# Surrogate-model predictions for possibly hypothetical materials (not first-principles results)

formula  theory  remark  result
melt-quenched amorphous GeSiSe (atomic ratio Ge:Si:Se = 31:13:56)  ML-r2SCAN+D3  a learned potential made the glass  estimated band gap excluding tail states 1.76 eV
melt-quenched amorphous Si–Ta–Y–Ti–O–N (13.2 at.% Si, 12.9 at.% Ta, 7 at.% Y, 1.7 at.% Ti, 50.2 at.% O and 15 at.% N)  ML-r²SCAN  a learned potential made the glass  estimated energy gap including band tails 2.75 eV
melt-quenched amorphous GaSiAsSbSe (atomic ratio Ga:Si:As:Sb:Se = 9:14:23:15:39)  ML-HSE06  a learned potential made the glass  estimated band gap excluding tail states 1.92 eV
melt-quenched amorphous Si–La–Al–Ta–O–N (26.7 at.% Si, 5.1 at.% La, 2.2 at.% Al, 2.6 at.% Ta, 48.9 at.% O and 14.6 at.% N)  ML-r²SCAN  a learned potential made the glass  estimated energy gap including band tails 3.14 eV
amorphous Se49Y44Sr7 oxynitride with 27% N  ML-HSE06  a learned potential made the glass  estimated energy gap including band tails 3.59 eV
amorphous Si44Y27Al16Cr13 oxide  ML-r²SCAN  a learned potential made the glass  estimated energy gap including band tails 3.26 eV
amorphous Si90Ta10 oxynitride with 24% N  ML-r²SCAN  a learned potential made the glass  estimated energy gap including band tails 2.64 eV
melt-quenched amorphous PbAsTe (atomic ratio Pb:As:Te = 9:34:57)  ML-r2SCAN+D3  a learned potential made the glass  estimated band gap excluding tail states 1.00 eV
melt-quenched amorphous Si–Sc–Y–O–N (30.8 at.% Si, 3.8 at.% Sc, 3.4 at.% Y, 40.9 at.% O and 21.1 at.% N)  ML-HSE06  a learned potential made the glass  estimated energy gap including band tails 4.41 eV
amorphous Sb51Y35Ta14 oxide  ML-r²SCAN  a learned potential made the glass  estimated energy gap including band tails 3.18 eV
melt-quenched amorphous GaGeSe (atomic ratio Ga:Ge:Se = 7:25:68)  ML-HSE06  a learned potential made the glass  estimated band gap excluding tail states 2.22 eV
melt-quenched amorphous GeSiTeS (atomic ratio Ge:Si:Te:S = 41:9:38:12)  ML-r2SCAN+D3  a learned potential made the glass  estimated band gap excluding tail states 1.15 eV